All values below are estimates from a machine-learned model of what the named method would give, not calculations or measurements. Some random noise has been added.

When the vacancy-centred In2Mg2V cluster in Si is treated with surrogate HSE06, the total complex binding energy (summed formation energies of the neutral constituents minus that of the neutral cluster) is 6.8 eV.
The surrogate r2SCAN functional places the minimum segregation energy (interface minus semiconductor interior, at the most favourable site) for the HfH$_2$/Si (001) interface with an extra Ta atom between lattice sites (remark: an idealized interface) at -1.7 eV.
If you need the dopant segregation energy (positive if the dopant prefers the semiconductor interior to every interface site) for the CoSi/Si (111) interface with Al substituting for Si (remark: an idealized interface), surrogate r2SCAN gives -1.2 eV.
Evaluating the complex binding energy (neutral pair from neutral constituents, energy released on pairing) for Ru on B's site next to interstitial Na in cubic BAs (F-43m) with surrogate HSE06 gives 0.7 eV.
For a system consisting of Au (001)/Ta$_2$B (101) with 13.0 atoms/nm² of Cl between film and substrate (remark: not checked against measurements), the surrogate r2SCAN relaxed work of separation (impurity left on the energetically preferred surface) is 1.0 J m⁻².
At the surrogate r2SCAN level, the relaxed work of separation (impurity left on the energetically preferred surface) for Mo (110) on LaScO$_3$ (010) with N at a dose of 9.2e14 cm^-2 between them (remark: not checked against measurements) is 0.7 J m⁻².
This section concerns Ag (001) on W$_2$C (111) with an amount of Mg equivalent to 3/4 ML where the two meet (remark: not checked against measurements), whose work of separation after relaxation in surrogate r2SCAN is about 2.2 J m⁻².
At the surrogate r2SCAN level, the impurity-modified work of separation for Ir (001)/Li$_2$SiO$_3$ (100) with F at 3.4 atoms per nm² between film and substrate (remark: not checked against measurements) is 0.29 J m⁻².
For a pair made of the O interstitial and S-site C in cubic SZn, the binding energy Eb for neutral pair from neutral constituents (isolated defects minus complex) expected from surrogate HSE06 is 3.7 eV.
If surrogate HSE06 is used for the complex formed when an interstitial Li atom joins a vacant site bordered by four N in substitutional positions in Si (remark: all defects neutral), the resulting interstitial trapping energy is about 1.5 eV.
Turning to interstitial C at the interface of SiGe (110) with an overlayer of Pd$_2$Si (remark: an idealized interface), the surrogate r2SCAN dopant segregation energy (best interface site relative to the semiconductor interior, negative if the interface is preferred) amounts to about -2.4 eV.
For a system consisting of the Nb$_2$O$_5$/Si (001) interface with H at an interstitial site (remark: an idealized interface; a learned potential made the glass), the surrogate r2SCAN segregation energy (final minus initial energy as the dopant leaves the semiconductor interior for the best interface site) is -1.5 eV.
